Surrogate-model predictions for materials that may not exist (not simulated directly).

Within ML-r²SCAN, tetragonal NbVO5(001) surface (space group P4/n, #85) is found to have an ionization potential of 8.95 eV.
Within ML-r²SCAN, the (10-1) surface of K6LiMg4Zn6H33Pt6 (space group P-1) is found to have an ionization potential of 4.08 eV.
Within ML-r²SCAN+U, rhombohedral AlCr7O12(0001) surface (space group R-3, #148) is found to have an ionization potential of 5.18 eV.
tetragonal InTeI(100) surface (space group I4_1/a, #88) was studied in ML-r²SCAN, where its ionization potential equals 6.34 eV.
Within ML-r²SCAN, monoclinic Zn2Sn3O8(100) surface (space group C2/m, #12) is found to have an ionization potential of 7.07 eV.
Within ML-r²SCAN+rVV10, trigonal TlScHf2S6(0001) surface (space group P-31m, #162) is found to have an ionization potential of 5.39 eV.
Within ML-r²SCAN+rVV10, the (100) surface of NaNp2F9 (space group Pnma) is found to have an ionization potential of 6.82 eV.
Within ML-r²SCAN, the (021) surface of Ca2PtO4 (space group Pbam) is found to have an ionization potential of 3.69 eV.
Within ML-r²SCAN+rVV10, the (01-15) surface of PbSiCl6 (space group R-3m) is found to have an ionization potential of 7.77 eV.
Within ML-r²SCAN, monoclinic KTlF4(010) surface (space group C2/c, #15) is found to have an ionization potential of 8.05 eV.
Within ML-r²SCAN+D4, monoclinic silicon diselenide(001) surface (space group P2_1/c, #14) is found to have an ionization potential of 6.19 eV.
Within ML-r²SCAN+rVV10, triclinic K2BaZrTe3O(010) surface (space group P1, #1) is found to have an ionization potential of 4.35 eV.